Surrogate-model predictions

{"formula": "I4/mmm Pt2Si(101) on P4/mbm Hf3Si2(100)", "xc": "surrogate r²SCAN+rVV10", "interface separation energy [J/m^2]": 3.8}
{"formula": "P63/mmc Mg(10-11) on Pnma Co2Si(001)", "xc": "surrogate r²SCAN+rVV10", "interface separation energy [J/m^2]": 2.6}
{"formula": "I4/m Nb4N5(001) on I4/mmm WSi2(001)", "xc": "surrogate r²SCAN+rVV10", "interface separation energy [J/m^2]": 2.4}
{"formula": "Pt(111) in contact with ZnAl₂O₄(001)", "xc": "surrogate r²SCAN+rVV10", "remark": "this method failed a lab check: a work of adhesion's change between two substrates", "work of interfacial separation per unit area [J/m^2]": 1}
{"formula": "Sn(100)/Ca₂SnO₄(111)", "xc": "surrogate r²SCAN+rVV10", "remark": "this method failed a lab check: work of separation", "interface separation energy [J/m^2]": 0.8}
{"formula": "LaInO₃(100)/perovskite CaSnO₃(001)", "xc": "surrogate r²SCAN+rVV10", "interface separation energy [J/m^2]": 2.7}
{"formula": "P31c Si3N4(10-10) on F-43m SiGe(110)", "xc": "surrogate r²SCAN+rVV10", "interface separation energy [J/m^2]": 2.4}
{"formula": "Zn(0001)/CuGaS₂(103)", "xc": "surrogate r²SCAN+rVV10", "remark": "this method failed a lab check: work of separation", "interface separation energy [J/m^2]": 0.9}
{"formula": "NbP(101)/RuO₂(100)", "xc": "surrogate r²SCAN+rVV10", "interface separation energy [J/m^2]": 3.8}
{"formula": "ThP(100)/AgBr(100)", "xc": "surrogate r²SCAN+rVV10", "remark": "this method failed a lab check: work of separation", "interface separation energy [J/m^2]": 1.5}
{"formula": "Pm-3m PrB6(111) on Im-3m W(111)", "xc": "surrogate r²SCAN+rVV10", "interface separation energy [J/m^2]": 3.2}
{"formula": "Fm-3m Pd(100) on I4/m Ba2CaWO6(110)", "xc": "surrogate r²SCAN+rVV10", "remark": "this method failed a lab check: work of separation", "interface separation energy [J/m^2]": 1.3}
{"formula": "Im-3m Fe(110) on P63/mmc Nb2GaC(10-10)", "xc": "surrogate r²SCAN+rVV10", "interface separation energy [J/m^2]": 2.6}
{"formula": "P-3m1 AgScSe2(10-10) on Pnma SrH2(001)", "xc": "surrogate r²SCAN+rVV10", "interface separation energy [J/m^2]": 1.1}
{"formula": "In(101) on B-ended ScB2(11−21) (aluminium diboride structure)", "xc": "surrogate r²SCAN+rVV10", "remark": "this method has passed no lab check, and failed one on pairs that react", "work of interfacial separation per unit area [J/m^2]": 1.9}
{"formula": "Tm(0001)/Os(0001)", "xc": "surrogate r²SCAN+rVV10", "interface separation energy [J/m^2]": 4.4}